A fitted model's guesses for materials that may not exist (not first-principles results)

- Na2BiSbSe4 (space group P2_1/c, No. 14): ML-r2SCAN meta-GGA energy of formation -0.78 eV/atom
- Mo3CrC3 (space group Pmmn, No. 59): ML-r2SCAN meta-GGA shear modulus 189 GPa
- RbAg3S2 (space group C2/m): ML-r2SCAN meta-GGA (remark: without LO-TO splitting) top optical phonon 265 cm-1
- WO3(010) (monoclinic tungsten trioxide structure)–W(110) interface: ML-r²SCAN+rVV10 with HSE06 band edges electron barrier -0.15 eV
- amorphous Al54Si25Y21 oxide: ML-r2SCAN meta-GGA (remark: a learned potential made the glass) estimated gap with tail states 4.44 eV
- Rb2Sc2Se3S (space group Cc, No. 9): ML-HSE06 hybrid DFT estimated band gap 2.69 eV
- CaLa5TcW15 (space group I-4m2, No. 119): ML-r2SCAN meta-GGA plasma frequency 2.97 eV
- monolayer MoSSe (S side down) on Sb(0001): ML-r²SCAN+rVV10 unrelaxed work of separation 0.26 J/m²
- AlV3Ag4 (space group R-3m, No. 166): ML-r2SCAN meta-GGA (remark: without LO-TO splitting) top optical phonon 285 cm-1
- CaGe3Se6 (space group R3): ML-r2SCAN meta-GGA (remark: without LO-TO splitting) top optical phonon 275 cm-1
- ScVRu3Se4S5 (space group Pbam): ML-r²SCAN+rVV10 (remark: without LO-TO splitting) top optical phonon 412 cm-1
- Li2O(110) (antifluorite structure)–Rh(001) interface: ML-r²SCAN+rVV10 with HSE06 band edges electron barrier 3.74 eV
- double-layer V2PdS6: ML-r²SCAN+rVV10 (remark: this method failed a lab check) work of separation 0.368 J/m²
- β-Al1.5Ga0.5O3/β-Al1.25In0.25Ga0.5O3 heterojunction, coherently strained to (001)-oriented β-Al0.75Ga1.25O3: an ML model of a dielectric-dependent hybrid + SOC (remark: this method failed a lab check) electron barrier from the first layer into the second -0.69 eV
- Lu3ScO6 (space group Cmc21), (021) surface: ML-r2SCAN meta-GGA surface energy 1.30 J/m2
- TmYO2(O2) (space group P2, No. 3): ML-DD-r²SCANH (remark: 4f levels left out) estimated band gap 7.18 eV
- Mg3MnVO2F3 (space group P1, No. 1), neutral F vacancy defect (Va_F), F-rich conditions: ML-r²SCAN+U defect formation energy 5.88 eV
- SmFe3(BSe3)4 (space group R32): ML-r²SCAN+U bulk modulus 51.0 GPa
- La3ScO6 (space group Cmc21), (110) surface: ML-RPBE adsorption energy of H by RPBE 0.75 eV
- MnTi2 (space group I4/mmm): ML-r2SCAN meta-GGA (remark: without LO-TO splitting) top optical phonon 294 cm-1
- Ag3Ge5P6 (space group I-43m, No. 217): ML-r2SCAN meta-GGA static permittivity 18.5
- MgInVO4 (space group Pccn, No. 56): ML-r²SCAN+U shear modulus 67 GPa
- ω-Ti, Cu at infinite dilution: ML-r2SCAN meta-GGA heat of solution from its element 0.43 eV
- amorphous germanium-arsenic-tellurium (28 at.% Ge, 33 at.% As and 39 at.% Te): ML-r2SCAN meta-GGA (remark: a learned potential made the glass) static dielectric constant 21.9